Approximate values: calculated results with some random noise added.

The entry for the HfNCl/GaGeTe vdW heterojunction records the approximate r²SCAN+rVV10 with HSE06 band edges conduction-band offset (HfNCl minus GaGeTe) as about -0.39 eV.
The metastable E_CBM - E(+/0) for a N–Si defect pair (N_O–Si_Hf) in HfZrO₄ (HZO) (Pc, an ordered alloy), according to approximate DFT-HSE06, is 3.2 eV.
Note on Na on Zn's site next to a vacancy of S in zinc-blende ZnS (F-43m): metastable E_CBM - E(+/0) with approximate DFT-HSE06 is 1.28 eV.
Next is a C–Zr defect pair (C_O–Zr_Hf) in HfO₂ (hafnium oxide) (Pca2₁), where approximate PBE0 puts the E(+/2-) - E_VBM at about 3.2 eV.
Here the highest transition-state energy among solute hops for B-vacancy-assisted migration of B-site Al in zinc-blende boron arsenide (F4̄3m, q=-3) (remark: The r2SCAN search in 216 sites also met a path whose top is at only about 3.4 eV) is given by approximate DFT-HSE06 as about 0.9 eV.
For a system consisting of an Al–Ti defect pair (Al_Hf–Ti_Hf) in o-hafnium oxide (Pca2₁), the approximate DFT-HSE06 Eb (> 0 is attractive) for (Al_Hf–Ti_Hf)⁰ formed from Al_Hf⁰ + Ti_Hf⁰ is 0.4 eV.
With the approximate r²SCAN+rVV10 functional, the work of separation W_sep for FeNi₃(100) deposited on ZrGeO₄(001) (remark: this method failed a lab check: work of separation) works out to about 2.14 J/m^2.
We consider the PbO(100)/KLaTe₂(0001) heterointerface, for which the approximate r²SCAN+rVV10 with HSE06 band edges valence-band offset (PbO minus KLaTe₂) is about -2.29 eV.
